# Properties predicted by machine learning for known or invented materials

- monoclinic Cu₃(BO₃)₂ (No. 12): ML-r2SCAN+U effective mass of holes 3.8 mₑ
- 4H-SiC channel with an a-La₂Ca₂O₅ dielectric: ML-r2SCAN with hybrid band edges (remark: a learned potential made the glass; this method failed a lab check) conduction-band offset ΔE_c (La₂Ca₂O₅ relative to 4H-SiC) -0.32 eV
- hexagonal BaSrPd₄Si₂ (No. 187): ML-r²SCAN Drude plasma energy ħΩ_p 5.52 eV
- W (Im-3m), dilute Zr solute: ML-r²SCAN solution energy E_sol (elemental solute reference) 0.12 eV
- amorphous SiO2/HfO2 with an oxide layer of 75% P and 25% Hf: ML-r²SCAN (remark: a learned potential made the glass; this method failed a lab check; the HfO2 is largely crystalline) change in threshold voltage -0.429 V
- interface between Rh(111) and CeO₂(110) (fluorite type): ML-r2SCAN+rVV10 with HSE06 band edges Schottky barrier Φ_n 1.01 eV
- melt-quenched amorphous Ga₃₁Si₂₆S₂₂Nb₂₁: ML-r2SCAN with HSE06's shift (remark: a learned potential made the glass; this method failed a lab check) estimated Tauc gap 1.78 eV
- orthorhombic Nb₃FeC₄ (No. 71), (101) facet: ML-r²SCAN workfunction 3.79 eV
- In₀.₅Al₀.₅As₀.₈₇₅P₀.₁₂₅–AlAsSb (50% Sb) heterointerface, coherently strained to (110)-oriented InP: ML-HSE06 + SOC (remark: this method failed a lab check) barrier height for electrons going from In₀.₅Al₀.₅As₀.₈₇₅P₀.₁₂₅ to AlAs₀.₅Sb₀.₅ 0.32 eV
- monolayer ZrNCl on Ti(0001): ML-r2SCAN+rVV10 unrelaxed W_sep 1.57 J/m2
- tetragonal Cd₂SnSiP₄ (No. 82), Fe(Sn): an ML model of the study of a defect (r2SCAN, against HSE06's band edges) (remark: further charges may be stable) defect formation enthalpy at mid-gap E_F under the growth conditions most favourable to the defect 1.66 eV
- melt-quenched amorphous 57.4Al₂O₃–27.8Ta₂O₅–14.8SiO₂ (mol%): ML-r2SCAN+rVV10 (remark: a learned potential made the glass) density ρ 4.97 g/cm3
- orthorhombic Li₂In₃Si₂As (No. 44): ML-r2SCAN and r2SCAN+rVV10 total (electronic + ionic) dielectric constant 20.3
- monoclinic Na₂SrCeO₄ (No. 10): ML-r²SCAN E_f -2.76 eV atom⁻¹
- tetragonal BaSrRh₂Si₂ (No. 99), (001) facet: ML-r²SCAN workfunction 2.35 eV
- monoclinic Nb₆Cu₂Pb₃O₁₉ (No. 4): ML-r²SCAN high-frequency dielectric constant ε_∞ (r2SCAN) 6.30